Estimates, from a fitted model

# ML-estimated volume per atom V₀ [Å³]; ML-estimated heat of formation [eV per atom]
CeV5O14 (P1) 13.79, -2.6
CoH₂Pb₂Cl₃O₂ 17.61, -1.1
LiCo(SeO₄)F 11.80, -1.6
Ca6YNbCr4O16 11.76, -3.0
Rh5As2 (P63cm) 14.25, -0.41
H₅BrO₅ 10.51, -0.49
Sr₅As₃ 31.7, -1.2
CsDyGeS₄ 27.5, -1.5
SrGd2ZnO5 13.67, -3.2
CsMnPBr₀.₀₉O₂.₉₁F₃ 16.28, -2.7
AlB₃NS₂Cl₅ 22.8, -1.1
LiH₇P₅Mn₂O₄ 12.83, -0.9
In₉I₂ 30.1, -0.20
CaTbH₃SO₇ 10.69, -2.3
GdRhO₃ (Pnma, no. 62) 11.63, -2.4
Sr₂MoH₄SeO 15.35, -1.1
Ce₃AlCoS₇ 22.0, -1.9
CsSF₅ 18.95, -2.1
LaFe₅ (P2₁/m, no. 11) 15.58, -0.01
Na3Ga3Pd7Pb6 21.0, -0.39
V₆Hf₉B₂₀ 10.32, -0.9
O₁₃H₆F₃P₂Cs (P2₁2₁2₁, no. 19) 12.85, -1.2
Sc6SiTe5 24.4, -1.3
Eu₂CuH₄Mo₂O₁₂ 12.22, -2.0